Values estimated by a neural network for known or invented materials:

| Formula | Space group | Functional | Poisson's ratio |
|---|---|---|---|
| CaSc2Pd9S12 | P4/mmm | ML-DFT (r2SCAN) | 0.37 |